Calculated results with some random noise added

monoclinic HfO2, Lu substituting for Hf next to Ti substituting for Hf | approximate HSE06 | binding energy (positive if they attract) (Lu_Hf(-1) + Ti_Hf(0) → Lu_Hf–Ti_Hf(-1)): 0.31 eV